Machine-learning estimates, not calculations

Mg(0001) deposited on ilmenite-structured MgTiO<sub>3</sub>(0001) | estimated r2SCAN+rVV10 (remark: this method failed a lab check: a work of adhesion's change between two substrates) | work of interfacial separation per unit area: 0.66 J/m2